Estimated by a model fitted to DFT

ML-predicted r2SCAN+rVV10 predicts that orthorhombic CoGe$_2$(110)/rhombohedral NaScO$_2$(0001) (remark: this method failed a lab check: work of separation) has an ideal work of separation of 0.8 J/m^2.
ML-predicted r2SCAN+rVV10 predicts that I4/m Hf5Te4(100) on P2/c InTaO4(110) (remark: this method failed a lab check: work of separation) has an ideal work of separation of 1.7 J/m^2.
ML-predicted r2SCAN+rVV10 predicts that cubic LaPd$_3$(100)/orthorhombic Cu$_3$Al(001) has an ideal work of separation of 3.3 J/m^2.
ML-predicted r2SCAN+rVV10 gives I4/mmm SnF4(001) on Pnnm OsAs2(101) an ideal work of separation of 0.6 J/m^2.
ML-predicted r2SCAN+rVV10 gives cubic Pt(111)/rhombohedral Ca$_2$PI(0001) (remark: this method failed a lab check: work of separation) an ideal work of separation of 0.7 J/m^2.
ML-predicted r2SCAN+rVV10 predicts that cubic PbTiO$_3$(100)/tetragonal Cu$_2$HgSiTe$_4$(001) has an ideal work of separation of 0.7 J/m^2.
ML-predicted r2SCAN+rVV10 predicts that orthorhombic Pd$_2$B(110)/cubic V$_3$Sb(111) has an ideal work of separation of 3.4 J/m^2.
ML-predicted r2SCAN+rVV10 predicts that trigonal Ni$_2$In$_3$(10$\bar{1}$0)/tetragonal YSi$_2$(001) has an ideal work of separation of 2.4 J/m^2.
ML-predicted r2SCAN+rVV10 predicts that P63/mmc Zn(0001) on Pnma PbCl2(001) (remark: this method failed a lab check: work of separation) has an ideal work of separation of 0.4 J/m^2.
ML-predicted r2SCAN+rVV10 predicts that tetragonal Ni$_3$P(110)/tetragonal BaO$_2$(110) (remark: this method failed a lab check: work of separation) has an ideal work of separation of 0.9 J/m^2.
ML-predicted r2SCAN+rVV10 predicts that I-42d MgSiAs2(001) on Pbca PdSe2(001) has an ideal work of separation of 0.8 J/m^2.
ML-predicted r2SCAN+rVV10 predicts that tetragonal ZrH$_2$(101)/hexagonal LaCu$_2$(0001) has an ideal work of separation of 2.2 J/m^2.
ML-predicted r2SCAN+rVV10 predicts that hexagonal V$_2$AlC(0001)/rhombohedral Al$_2$O$_3$(0001) (remark: this method failed a lab check: work of separation) has an ideal work of separation of 2.7 J/m^2.
ML-predicted r2SCAN+rVV10 predicts that cubic PdCu$_3$(110)/cubic CoSi(110) has an ideal work of separation of 3.6 J/m^2.
ML-predicted r2SCAN+rVV10 predicts that P4/nmm ZrS(001) on C2/c Cu6Sn5(001) has an ideal work of separation of 0.8 J/m^2.
ML-predicted r2SCAN+rVV10 gives tetragonal Gd$_2$BiO$_2$(101)/hexagonal Be(10$\bar{1}$1) an ideal work of separation of 1.4 J/m^2.